Estimated by a model fitted to DFT

formula; theory; remark; work of separation [J/m2]
NbAs(001) [I4_1md] covered by Co(10-10) [P6_3/mmc]; surrogate r2SCAN+rVV10; -; 4.3
AuSn(0001) [P6_3/mmc] covered by Mg(0001) [P6_3/mmc]; surrogate r2SCAN+rVV10; -; 2.2
R-3m Bi3Se4(0001) on Fm-3m SrO(100); surrogate r2SCAN+rVV10; this method failed a lab check: work of separation; 0.3
HfO2(001) [P4_2/nmc] covered by Pd4Se(001) [P-42_1c]; surrogate r2SCAN+rVV10; this method failed a lab check: work of separation; 1.3
SnSe(010) [Cmcm] covered by SrSe(100) [Fm-3m]; surrogate r2SCAN+rVV10; -; 0.5
Zr3O(10-11) [R-3c] covered by NbN(100) [Fm-3m]; surrogate r2SCAN+rVV10; -; 2.7
P-3m1 La2O3(0001) on R-3 YI3(0001); surrogate r2SCAN+rVV10; -; 0.3
CoAl(111) [Pm-3m] covered by Ag(111) [Fm-3m]; surrogate r2SCAN+rVV10; -; 2.7
PdCu3(111) [Pm-3m] covered by YbHg(110) [Pm-3m]; surrogate r2SCAN+rVV10; -; 2.7
Pm-3m LaPb3(100) on R-3c Ni3C(10-14); surrogate r2SCAN+rVV10; -; 2.9
CdS(10-10) [P6_3mc] covered by Ni2In3(10-10) [P-3m1]; surrogate r2SCAN+rVV10; this method failed a lab check: work of separation; 1.1
ZrSiO4(110) [I4_1/amd] covered by CdSe(100) [F-43m]; surrogate r2SCAN+rVV10; -; 0.4